## monoclinic SeSi in C2/c
ML-r²SCAN and r²SCAN+rVV10 results
static dielectric constant: 8.9

## hexagonal ClHMgO in P6₃mc
ML-HSE06 results
static dielectric constant: 6.40